Estimates from a network trained on simulations for materials that may not exist (not first-principles results):

a-ZrO₂ covered by Mo₃Tc by ML-r2SCAN meta-GGA (remark: a learned potential made the glass; this method failed a lab check) -> effective workfunction Φ_eff 4.0 eV
crystalline Nb3LaN4 on amorphous Al2O3 with 4.5 O/nm² between them by ML-r2SCAN meta-GGA (remark: a learned potential made the glass; this method failed a lab check) -> effective workfunction Φ_eff 4.7 eV
a-SiO₂ covered by Cu₃Os by ML-r2SCAN meta-GGA (remark: a learned potential made the glass; this method failed a lab check) -> effective workfunction Φ_eff 4.1 eV
a-Al₂O₃ covered by YSi by ML-r2SCAN meta-GGA (remark: a learned potential made the glass; this method failed a lab check) -> effective workfunction Φ_eff 3.5 eV
a-Al₂O₃ covered by crystalline Nb₃Au, interfacial oxygen 7 nm⁻² by ML-r2SCAN meta-GGA (remark: a learned potential made the glass; this method failed a lab check) -> effective workfunction Φ_eff 4.3 eV
a-SiO₂ covered by SnFe by ML-r2SCAN meta-GGA (remark: a learned potential made the glass; this method failed a lab check) -> effective workfunction Φ_eff 4.4 eV
a-SiO₂ covered by LaZr by ML-r2SCAN meta-GGA (remark: a learned potential made the glass; this method failed a lab check) -> effective workfunction Φ_eff 3.1 eV
crystalline Re3Ti on amorphous HfO2 with 7 O/nm² between them by ML-r2SCAN meta-GGA (remark: a learned potential made the glass; this method failed a lab check) -> effective workfunction Φ_eff 4.5 eV
a-Al₂O₃ covered by Al₃Ir by ML-r2SCAN meta-GGA (remark: a learned potential made the glass; this method failed a lab check) -> effective workfunction Φ_eff 3.7 eV
a-HfO₂ covered by Be₃Ta by ML-r2SCAN meta-GGA (remark: a learned potential made the glass; this method failed a lab check) -> effective workfunction Φ_eff 3.6 eV
a-ZrO₂ covered by crystalline Os₃Tc, interfacial oxygen 4.5 nm⁻² by ML-r2SCAN meta-GGA (remark: a learned potential made the glass; this method failed a lab check) -> effective workfunction Φ_eff 4.9 eV
a-SiO₂ covered by Be₃Co by ML-r2SCAN meta-GGA (remark: a learned potential made the glass; this method failed a lab check) -> effective workfunction Φ_eff 3.8 eV
a-HfO₂ covered by Mn, interfacial oxygen 2 nm⁻² by ML-r2SCAN meta-GGA (remark: a learned potential made the glass; this method failed a lab check) -> effective workfunction Φ_eff 4.2 eV
a-SiO₂ covered by Lu₃W by ML-r2SCAN meta-GGA (remark: a learned potential made the glass; this method failed a lab check) -> effective workfunction Φ_eff 3.3 eV
a-Al₂O₃ covered by Sb, interfacial oxygen 2 nm⁻² by ML-r2SCAN meta-GGA (remark: a learned potential made the glass; this method failed a lab check) -> effective workfunction Φ_eff 4.8 eV
a-Al₂O₃ covered by largely disordered Zr₃Ru, interfacial oxygen 4.5 nm⁻² by ML-r2SCAN meta-GGA (remark: a learned potential made the glass; this method failed a lab check) -> effective workfunction Φ_eff 3.6 eV